## Eu₃Y₉Ga₁₂Sn₄Ge₈ (Cmc2₁)
ML-r²SCAN results
intraband plasma frequency: 1.66 eV

## Ti₆Nb₆PdC₈S₈ (R3̄m)
ML-r²SCAN results
intraband plasma frequency: 2.84 eV

## Zr₅MgIr₆ (Cmmm)
ML-r²SCAN results
intraband plasma frequency: 5.10 eV

## ZrZn₃Fe₈Pd₈ (I4/mmm)
ML-r²SCAN results
intraband plasma frequency: 4.31 eV

## Hf₂Cu₆Ag₂Sb₃ (P1)
ML-r²SCAN+rVV10 results
intraband plasma frequency: 3.11 eV

## BaPt (Pm3̄m)
ML-r²SCAN results
intraband plasma frequency: 2.21 eV

## CoCuBi2 (P-3m1)
ML-r²SCAN results
intraband plasma frequency: 5.12 eV

## CuTi₂Ru (P4̄m2)
ML-r²SCAN results
intraband plasma frequency: 3.89 eV